Estimates, from a fitted model

For each compound: ML-estimated dielectric constant ε_∞; ML-estimated volume per atom [Å³ per atom]; ML-estimated modulus of compression [GPa]; ML-estimated linear thermal expansion coefficient [ppm/°C]; ML-estimated room-temperature thermal conductivity [W/(m K)]
Sr8Mg3Cd4Sb10 10.7 31.4 38.7 15 1.1
Ca1.6Sr0.4CrTaO6 4.39 11.73 171 9 2.6
K0.15Cu0.85Cl2 3.94 23.1 18.4 26 1.2
GeAs2Se6 8.4 27.2 17.3 18 1.4
PbZr0.07Ti0.93O3 5.8 12.94 75 6.1 2.1
magnesium germanium diarsenide 9.7 24.3 63 5.2 8
Fe0.19Cu0.81Cr2S4 11.3 17.07 93 10 2.4
Al(BO2)3 2.70 8.92 115 9 10
Ba3Sr7SiW3O21 3.80 15.07 102 11 1.3
Pnma LaCs2I5 3.55 47.9 11.3 35 0.44
Tc1.92Mn0.08O7 4.58 14.84 20.7 32 2.8
cesium trifluorozincate 2.22 17.15 43.3 21 2.0
Im-3 CeFe4Si12 24.7 13.66 148 10 7.7
SnTl2BaS4 6.3 28.1 25.2 15 0.62
CaGeP2 9.0 22.4 55 10 7.3
Pnma YSmO3 4.10 14.36 150 9 2.3
MgTaTe5 12.8 29.5 29.5 16 5.7
Al4HgSb4S 10.2 28.0 56 5.6 2.6
TiBr4O12 4.01 14.71 27.3 32 1.7
AsPbO3 4.47 15.56 54 17 1.5
NbLi3Ca2O6 3.74 10.93 97 17 2.2
Ni0.7Mg0.3O 4.34 9.19 181 11 16